{"compound": "amorphous B65Si24Ti11 oxide", "method": "ML-r2SCAN with HSE06's shift", "remark": "a learned potential made the glass; this method failed a lab check", "predicted Tauc gap [eV]": 5.12}
{"compound": "Fe6Ni5Pt4", "space_group": "I4/mmm, tetragonal", "method": "ML-r2SCAN, quasi-harmonic to first order", "mean linear thermal expansion at 300 K by r2SCAN [10⁻⁶/K]": 11.2}
{"compound": "C8H10K2N2Zn", "space_group": "C2/c, monoclinic", "method": "ML-r2SCAN and r2SCAN+rVV10", "static dielectric constant": 4.31}
{"compound": "In0.9375Ga0.0625As/In0.6875Ga0.3125As0.375P0.625 on GaAs(110)", "method": "ML-HSE06 + spin-orbit coupling", "remark": "this method failed a lab check", "hole barrier from the first layer into the second [eV]": 0.47}
{"compound": "PbHf0.25Ti0.75O3/Sr0.5Pb0.5Hf0.25Ti0.75O3 heterojunction on SrTiO3(001)", "method": "an ML model of a dielectric-dependent hybrid + spin-orbit coupling", "remark": "this method failed a lab check", "hole barrier from the first layer into the second [eV]": 0.05}
{"compound": "non-crystalline germanium-antimony-selenium (18 at.% Ge, 19 at.% Sb and 63 at.% Se)", "method": "ML-r2SCAN+rVV10", "remark": "a learned potential made the glass", "formation energy [eV/atom]": -0.20}
{"compound": "Sr5NiO6(101) slab", "space_group": "C2/m, monoclinic", "system": "from the bulk band edges", "method": "ML-r2SCAN+U", "ionization potential [eV]": 3.84}
{"compound": "Nb2GeTe4", "space_group": "P21/c, monoclinic", "method": "ML-DFT-HSE06", "predicted band gap [eV]": 0.16}
{"compound": "amorphous SiO2/HfO2 with a mixed-oxide dipole layer (75% P, 25% Lu)", "method": "ML-DFT-r2SCAN", "remark": "a learned potential made the glass; this method failed a lab check; the HfO2 is largely crystalline", "threshold shift [V]": -0.378}
{"compound": "K2Na4Cr3WO12", "space_group": "P-3m1, trigonal", "method": "ML-r2SCAN+U", "mean electron effective mass [electron masses]": 7.5}
{"compound": "NpNi2Si2", "space_group": "I4/mmm", "system": "(213) surface", "method": "an ML model of the study of adsorption in HSE06 (starting from r2SCAN's structures)", "adsorption energy of H by HSE06 [eV]": -0.60}
{"compound": "La3AlO6", "space_group": "R-3, rhombohedral", "method": "ML-DFT-r2SCAN", "electronic permittivity": 4.07}